Learned estimates of DFT results for materials that may not exist

rhombohedral Nb3BiNa9Cs3O16 (R3m)
functional: ML-hybrid DFT (HSE06)
predicted Eg: 3.81 eV

Na16CoAl7Lu8O32 (P1)
functional: ML-hybrid DFT (HSE06)
predicted Eg: 3.35 eV